Approximate values from a learned model (not calculations)

We ran ML-hybrid DFT (HSE06) on the (10-10) Y₂(CO₂)₃ surface (R-3c, #167) (from the bulk band edges) and found that its ionization energy is 7.84 eV.
We ran ML-hybrid DFT (HSE06) on the (101) surface of Mg2Sc2O5 (P-1) (from the bulk band edges) and found that its ionization energy is 6.58 eV.
We ran ML-r2SCAN+rVV10 on the (210) Ba₂FeScS₅ surface (Pnma, #62) (from the bulk band edges) and found that its ionization energy is 5.24 eV.
We ran ML-r2SCAN+rVV10 on the (201) Al₈SiGe₃Te₄ surface (P-1, #2) (from the bulk band edges) and found that its ionization energy is 5.07 eV.